Machine-learning estimates:

When OsAs2Se (No. 1) is calculated with ML-r²SCAN, the ε_s is 24.0.
We ran ML-r2SCANh on ScBeRbS3 (No. 63) and found that its ε_s is 10.9.